A fitted model's guesses for materials that may not exist (not calculations).

ML-r2SCAN+U predicts that CoMnV4O12 (P1) has a mean linear CTE at 300 K of 6.7 ppm/°C.
ML-r2SCAN, quasi-harmonic to first order gives Zr5Ga10Ag3Au2 (P6_3mc) a r²SCAN orientation-averaged coefficient of linear thermal expansion at 300 K of 13.0 ppm/°C.